Estimates, from a fitted model

Table. ML-estimated band gap [eV].
Rb₀.₉Cs₀.₁Ho₂Ag₃Te₅: 1.3
HgCr₁.₉₅In₀.₀₅S₄: 1.3
TmSbPd: 0.20
K₂Bi₂Sb₂S₉: 1.5
BaTeSe2: 1.3
BaGa₂SnS₆: 2.9
Cd(YO₂)₂: 4.2
B0.98Ga0.02N: 5.9
Cs₂Sn₀.₉₁In₀.₁₇I₅.₈₃: 1.2
As₃.₉₄P₀.₀₆O₇: 4.2
RbNdSnS₄: 2.6
GeV₄O₀.₀₅S₇.₉₅: 0.36
Y4Ge3S12: 2.6
Cs₀.₆₆Rb₀.₃₄SnI₃: 1.4
CsBiTe6: 0.52
Cs₃Sb₀.₅Bi₁.₅Cl₉: 2.9
MoO₂I₁.₇₅Cl₀.₂₅: 1.4
Ge₀.₉₇Fe₀.₀₀₃Ti₀.₀₁₇Bi₀.₀₂Te: 0.63
Er₂.₆Y₀.₄Mg₀.₅SiS₇: 2.7
RbNa₃YNiBr₉: 2.9
PPd₃O₅F: 2.1
Cu₃Zn₂Si₃S₈ (F4̄3m): 2.8
K₄Ce₂Zn₂Se₇: 2.3
Hg₇.₅P₂.₈As₁.₂Cl₆: 2.1